Surrogate-model predictions

At the ML-estimated HSE06 level, Liᵢ–Nᵢ in monoclinic HfO₂ (space group P2₁/c) shows a binding energy (positive if they attract) (Li_i(+1) + N_i(+3) → Li_i–N_i(+4)) of -0.15 eV.